glassy B34Co28Zr38 / ML-r²SCAN (remark: a learned potential made the glass; the modulus is about 15% above a fully relaxed glass's) / Young's modulus: 154 GPa
Si(111) with a Ti2AlC overlayer, with interfacial Pt / ML-r²SCAN / interface energy: -0.92 J/m²